Estimates for ideal, clean interfaces

* tetragonal V5Si3(101)/hexagonal LaZn5(11-21) junction: ML-estimated r2SCAN+rVV10 work of separation 3.5 J/m²
* orthorhombic Cu3Ge(001)/tetragonal Sn(110) junction: ML-estimated r2SCAN+rVV10 work of separation 1.7 J/m²
* fcc Cu(110)/trigonal La2O2Se(0001) junction: ML-estimated r2SCAN+rVV10 (remark: this method failed a lab check: work of separation) work of separation 1.3 J/m²
* fcc Pd(100)/hexagonal NdGa2(10-12) junction: ML-estimated r2SCAN+rVV10 work of separation 3.8 J/m²
* Co(0001) on B-ended ZrB2(0001) (aluminium diboride structure): ML-estimated r2SCAN+rVV10 (remark: this method has passed no lab check, and failed one on pairs that react) work of separation 5.3 J/m²
* P-3m1 SrZn2P2(10-11) on R-3m RbTmS2(10-11): ML-estimated r2SCAN+rVV10 work of separation 0.6 J/m²
* Zn(0001) on a Re-terminated ReB2(0001) substrate: ML-estimated r2SCAN+rVV10 (remark: this method has passed no lab check, and failed one on pairs that react) work of separation 3.1 J/m²
* P6/mmm YCu5(11-21) on Fd-3m ZrMo2(111): ML-estimated r2SCAN+rVV10 work of separation 3.8 J/m²
* La(001) on an AlF3(10−10) substrate: ML-estimated r2SCAN+rVV10 (remark: this method failed a lab check: a work of adhesion's change between two substrates) work of separation 1.4 J/m²
* P-62m Pd2Si(11-21) on P63/mmc Zr(0001): ML-estimated r2SCAN+rVV10 work of separation 3.8 J/m²
* Fd-3m LiGa(110) on I-42d CdSnAs2(110): ML-estimated r2SCAN+rVV10 (remark: this method failed a lab check: work of separation) work of separation 1.6 J/m²
* Im-3 IrAs3(110) on P-62m NaO(10-10): ML-estimated r2SCAN+rVV10 work of separation 1.3 J/m²